Surrogate-model predictions

3C-silicon carbide (F-43m), nickel–chromium defect pair (Ni_{C}–Cr_{i}) by ML-predicted hybrid DFT (HSE06) -> association energy (isolated defects minus complex) for Ni_{C}^+1 + Cr_{i}^+2 ⇌ (Ni_{C}-Cr_{i})^+3 0.68 eV